Wherever a method is named below, the value is a machine-learned estimate of what it would give, not a calculation or measurement. Some random noise has been added.

According to ML-r2SCAN meta-GGA, the interface segregation energy (referenced to the dopant inside the semiconductor, negative if the best interface site attracts it) for a substitutional Bi atom at the SiGe (110) face beneath a layer of Ti (remark: an idealized interface) equals -1.00 eV.
ML-r2SCAN meta-GGA | substitutional S at the plane of contact between amorphous Sc<sub>0.6</sub>La<sub>0.4</sub>O<sub>1.5</sub> and Si (100) (remark: an idealized interface; a learned potential made the glass) | interface segregation energy | about -1.1 eV
The segregation energy (negative when the best interface site is more stable than a site inside the semiconductor) obtained with ML-r2SCAN meta-GGA for one Zr atom in an interstitial position at the boundary between Si (110) and a film of RhO<sub>2</sub> (remark: an idealized interface) is about -2.7 eV.
With ML-HSE06 hybrid DFT, the pairing energy (positive means attraction) for neutral defects for the In-Mo pair ($\mathrm{In_{Ge}}$–$\mathrm{Mo_{Ge}}$) in diamond-cubic Ge is 0.16 eV.
For a titanium–silicon defect pair (Ti(i)–Si(O)) in corundum (Al2O3), ML-HSE06 hybrid DFT gives the binding energy for neutral pair from neutral constituents (energy released on pairing) as 5.9 eV.
Based on ML-HSE06 hybrid DFT, the total binding energy (neutral cluster relative to all its separate neutral parts, positive if bound) for the Be2SeV cluster in diamond cubic Si (Fd-3m) is estimated at 6.0 eV.
ML-HSE06 hybrid DFT E_bind for neutral defects (> 0 is attractive) for a complex of a substitutional Si atom and a Zn interstitial defect (Si_{Ge}–Znᵢ) in diamond-cubic Ge: 0.21 eV.
Checked the ML-HSE06 hybrid DFT pairing energy for neutral defects (positive = bound) for the complex formed by a Ba-on-Ce substitution and a Cr-on-Ce substitution in fluorite CeO₂ and got 1.0 eV.
The ML-r2SCAN meta-GGA functional places the work of separation (relaxed separated slabs minus the joined interface, per unit area, with the impurity on its preferred side) for RuO<sub>2</sub> (110) coated with Ni (001), with 5.1 atoms/nm² of N at the boundary (remark: not checked against measurements) at about 1.5 J m-2.
For a single Sn atom replacing Si at the interface that Si (100) forms with amorphous Al<sub>2</sub>Mg<sub>2</sub>O<sub>5</sub> (remark: an idealized interface; a learned potential made the glass), the ML-r2SCAN meta-GGA dopant segregation energy is -0.43 eV.
The table lists the ML-HSE06 hybrid DFT Eb for neutral pair from neutral constituents (energy cost of separating the pair) for a Bi-on-Ce substitution paired with a Nb-on-Ce substitution in ceria (CeO₂) (Fm3̄m) as 0.7 eV.
Based on ML-r2SCAN meta-GGA, the film-substrate work of separation (including relaxation, with the impurity remaining on the surface where it is more stable) for the Bi (0001)/baddeleyite-structured ZrO<sub>2</sub> (001) interface after the addition of 1.2e15 atoms/cm² of N (remark: not checked against measurements) is estimated at 0.1 J m-2.
The ML-r2SCAN meta-GGA data give the interfacial segregation energy (energy at the preferred interface site, taking the semiconductor interior as zero) for the Yb (fcc)/Si (111) heterointerface hosting the F_i defect (remark: an idealized interface) as -2.12 eV.
The predicted separation energy per unit area (after relaxation, impurity kept on the side that minimizes the energy) for a layer of Sb (0001) on a substrate of W<sub>2</sub>C (111) with an amount of B equivalent to 1 ML sandwiched between them (remark: not checked against measurements), using ML-r2SCAN meta-GGA, is 0.3 J m-2.
Q: What is the ML-r2SCAN meta-GGA work of separation for Pb (111) on Zr-terminated Zr<sub>2</sub>SnC (0001) with N at a coverage of 1.29 ML trapped beneath the film (remark: not checked against measurements)? A: 0.91 J m-2.
